Surrogate-model predictions

{"compound": "C2/m Nb₆C₅ (110) on Fm3̄m Rh (100)", "method": "ML-r2SCAN+rVV10", "work of separation per unit area [J/m²]": 4.36}
{"compound": "Fddd TiSi₂ (001) on Pm3̄m SmRh (111)", "method": "ML-r2SCAN+rVV10", "work of separation per unit area [J/m²]": 3.68}